Calculated results with some random noise added

Crystal & Space group & Case & Functional & Remark & Result \\
\hline
4H-SiC & - & interstitial C atom immediately neighbouring substitutional Al on the Si site & approximate HSE06 & - & ε(0/-1) above the valence band maximum 2.22 eV \\
monoclinic ZrO2 & P21/c & niobium on the zirconium site & approximate HSE06 & - & ε(+1/0) above the valence band maximum 3.83 eV \\
monoclinic HfO2 & - & Nb at a site normally held by Hf and S at a site normally held by O side by side & approximate HSE06 & some electrons of Nb_Hf–S_O(-2) may be the host's own; a level of Nb_Hf–S_O may be missing & -1/-2 thermodynamic level (from VBM) 5.73 eV \\
α-Al2O3 & - & substitutional C on the Al sublattice paired with Ti replacing an Al atom & approximate HSE06 & C_Al–Ti_Al(0) has rearranged away from the named sites & +2/0 level, VBM-referenced 4.11 eV \\